These calculated values have been blurred a little, so none is exact

Formula & Space group & System & Functional & Remark & Result \\
\hline
rutile GeO2 & - & diffusing Hf interstitials in charge state +4 & approximate r2SCAN & In r2SCAN a form with the displaced host atom further from the guest, or the host further rearranged, lies up to 0.7 eV below the lowest compact form & activation energy for migration (along [0 0 1]) 1.94 eV \\
zircon, ZrSiO4 & - & Sb in interstitial configuration, q = -1 & approximate HSE06 & - & migration energy (along [0 0 1]) 0.2 eV \\
MoS2 & - & Br atom at an interstitial site, q = +1, bulk 2H & approximate r2SCAN & The test that the top is a first-order saddle didn't settle & kinetic barrier to long-range diffusion (within the (0 0 1) plane) 0.24 eV \\
bixbyite Sc2O3 & - & interstitial Co, q = +1, unpaired electrons: 2 & approximate HSE06 & - & activation energy for migration (in all three dimensions) 0.88 eV \\
SiC & F-43m & Pt interstitial with charge 0, 3C & approximate HSE06 & - & migration barrier (in all three dimensions) 2.31 eV \\
zinc-blende AlAs & - & -2 state of interstitial S & approximate r2SCAN & - & energy barrier for diffusion (excluding formation) (in all three dimensions) 1.93 eV \\
BN & - & Zr interstitial [+2], zinc-blende & approximate r2SCAN & - & migration barrier (in all three dimensions) 3.68 eV \\
bcc W & - & Mn_W with a neighbouring V_W & approximate r2SCAN & - & migration barrier (in all three dimensions) 2.33 eV \\
LaAlO3 & R-3c & Ge_int(+4), rhombohedral & approximate r2SCAN & - & kinetic barrier to long-range diffusion (along [1 2 -1]) 1.59 eV \\
silicon & - & interstitial Sn atoms with charge 0 & approximate r2SCAN & In r2SCAN a form with the displaced host atom further from the guest, or the host further rearranged, lies up to 0.1 eV below the lowest compact form & kinetic barrier to long-range diffusion (in all three dimensions) 0.87 eV \\
Ge & Fd-3m & vacancy-mediated tellurium diffusion, diamond-cubic, on Ge's site, paired with a vacancy of Ge, charge -2 & approximate r2SCAN & - & activation energy for migration (in all three dimensions) 1.68 eV \\
fcc Ag & - & Ti substituting Ag and migrating via a Ag vacancy & approximate r2SCAN & - & migration energy (in all three dimensions) 0.7 eV \\
ZnSe & - & La on interstitial sites carrying total charge +3, zinc-blende & approximate r2SCAN & - & activation energy for migration (in all three dimensions) 0.5 eV \\
HfSiO4 & - & interstitial Sn atom [0], zircon-type & approximate HSE06 & The lowest form's or the saddle's largest moves, in the smaller cell and then in HSE06, add up to over 0.8 Å, so HSE06's value is less sure & migration barrier (along [0 0 1]) 0.4 eV \\